{"formula": "Br2ClHf3Nb7O22", "sg": "P2_1/c", "xc": "ML-DD-r²SCANH with spin-orbit coupling", "predicted VBM–CBM gap [eV]": 3.4}
{"formula": "Fe3O8Sb", "sg": "P2/m", "xc": "ML-r²SCAN+U", "predicted VBM–CBM gap [eV]": 0.1}
{"formula": "As47Se37Te16 glass", "xc": "ML-r²SCAN+rVV10", "remark": "a learned potential made the glass", "density ρ [g/cc]": 4.7}
{"formula": "BiCo15N16", "sg": "Im-3m", "case": "(110) face", "xc": "ML-DFT-r2SCAN", "E_surf [J m⁻²]": 1.1}
{"formula": "Ba8O19V6", "sg": "C2", "xc": "ML-r²SCAN+U", "remark": "without LO-TO splitting", "highest phonon wavenumber at q = 0 (without LO–TO splitting) [cm⁻¹]": 794}
{"formula": "Im-3m Cs(110) on P-3m1 Ta2C(0001)", "xc": "ML-r²SCAN+rVV10", "remark": "this method failed a lab check", "work of separation (WoS) [J m⁻²]": 1.1}
{"formula": "Au5Ga7Y", "sg": "Imm2", "xc": "ML-DFT-r2SCAN", "plasma energy ħω_p [eV]": 4.4}
{"formula": "HgxCd1−xTe (x = 0.625)/Hg0.375Cd0.625Se0.5625Te0.4375 interface, (001) orientation, at the in-plane lattice constant of CdTe", "xc": "ML-HSE06 + spin-orbit coupling", "remark": "this method failed a lab check", "conduction band lineup (second layer measured from the first layer) [eV]": -0.1}
{"formula": "Br4CdNa2", "sg": "Cmmm", "xc": "ML-r²SCAN+rVV10", "K0 [GPa]": 21}
{"formula": "SrO-TiO2-SiO2 glass (molar ratio 42:33:25)", "xc": "ML-r²SCAN with HSE06's shift", "remark": "a learned potential made the glass; this method failed a lab check", "predicted Eg (Tauc) [eV]": 4.7}
{"formula": "SiO2-SrO-La2O3 glass (molar ratio 63.9:33:3.1)", "xc": "ML-DFT-r2SCAN", "remark": "a learned potential made the glass", "energy of formation [eV per atom]": -3.1}
{"formula": "Fm-3m Ag(111) on Cmcm InVO4(112)", "xc": "ML-r²SCAN+rVV10 with HSE06 band edges", "remark": "this method failed a lab check", "n-SBH [eV]": 1.3}
{"formula": "trigonal Nd2O2Se(0001)/tetragonal Ca3BN3(110)", "xc": "ML-r²SCAN+rVV10 with HSE06 band edges", "remark": "4f levels left out", "valence band lineup (film measured from the substrate) [eV]": -1.0}
{"formula": "BiFr3", "sg": "Pm-3n", "xc": "ML-PBEsol + spin-orbit coupling", "electrical resistivity at 300 K [micro-ohm cm]": 86}
{"formula": "La0.5Y0.5Al0.75Sc0.25O3/KTaO3 interface, (001) orientation, at the in-plane lattice constant of KNbO3", "xc": "an ML model of a dielectric-dependent hybrid + spin-orbit coupling", "remark": "this method failed a lab check", "valence band lineup (first layer measured from the second layer) [eV]": 0.0}
{"formula": "SiO2-La2O3-B2O3-MgO glass (molar ratio 76.9:14.2:4.1:4.7)", "xc": "ML-r²SCAN with HSE06's shift", "remark": "a learned potential made the glass; this method failed a lab check", "predicted Eg (Tauc) [eV]": 6.6}
{"formula": "BaGeO3", "sg": "P-1", "case": "interstitial O", "xc": "ML-DFT-HSE06", "remark": "further charges may be stable", "(+1/0) donor level above the valence band [eV]": 1.1}
{"formula": "N4TbTi3", "sg": "R-3m", "case": "(01-18) face", "xc": "ML-DFT-r2SCAN", "work function [eV]": 2.2}
{"formula": "As3Au2Be2P", "sg": "C2", "case": "(100) face", "xc": "ML-DFT-r2SCAN", "E_surf [J m⁻²]": 0.6}
{"formula": "AsCs3F7", "sg": "P4/mbm", "xc": "ML-r²SCAN+rVV10 and HSE06", "ε∞": 2.3}
{"formula": "CuInO2", "sg": "P6_3/mmc", "case": "(0001) face, from the bulk band edges", "xc": "ML-DFT-r2SCAN", "ionization potential [eV]": 5.0}
{"formula": "CaRu2O8", "sg": "P1", "xc": "ML-r²SCAN+rVV10", "remark": "without LO-TO splitting", "highest phonon wavenumber at q = 0 (without LO–TO splitting) [cm⁻¹]": 968}
{"formula": "Ge3O9Rb2Si", "sg": "Cc", "xc": "ML-DFT-r2SCAN", "effective hole mass [m₀]": 10}
{"formula": "Ce3Hf2O12Pb", "sg": "P2/m", "xc": "ML-r²SCAN+U", "formation enthalpy [eV per atom]": -3.3}